Machine-learning estimates, not calculations

ML-estimated HSE06 predicts that Fe on Al's site next to W on Al's site in alpha-Al2O3 in R-3c has a binding energy (positive if they attract) (Fe_Al(-1) + W_Al(+1) → Fe_Al–W_Al(0)) of 0.86 eV.
estimated HSE06 predicts that B on C's site next to W on C's site in C in Fd-3m has a binding energy (positive if they attract) (B_C(-1) + W_C(+2) → B_C–W_C(+1)) of 2.95 eV.
ML-predicted HSE06 predicts that As on O's site next to Ba on Cu's site in Cu2O in Pn-3m has a binding energy (positive if they attract) (As_O(+1) + Ba_Cu(+1) + h⁺ → As_O–Ba_Cu(+3)) of 0.1 eV.
ML-predicted HSE06 predicts that Li on the Be site paired with In on the Be site in wurtzite beryllium oxide in P6₃mc, hexagonal has a binding energy (positive if they attract) (In_Be(+1) + Li_Be(0) → In_Be–Li_Be(+1)) of 0.22 eV.
ML-estimated HSE06 predicts that a C interstitial defect paired with C on the O site in wurtzite zinc oxide has a binding energy (positive if they attract) (C_O(0) + C_i(+2) → C_O–C_i(+2)) of 2.36 eV.
ML-predicted HSE06 predicts that a F interstitial defect paired with Si on the O site in m-hafnium oxide has a binding energy (positive if they attract) (between neutral defects) of 3.48 eV.
estimated HSE06 gives Se on the N site paired with C on the Si site in beta-silicon nitride a binding energy (positive if they attract) (C_Si(-2) + Se_N(-1) → C_Si–Se_N(-3)) of 3.08 eV.
ML-predicted HSE06 predicts that N on Ge's site next to interstitial F in diamond-cubic Ge in Fd-3m has a binding energy (positive if they attract) (N_Ge(+1) + F_i(-1) → N_Ge–F_i(0)) of 1.13 eV.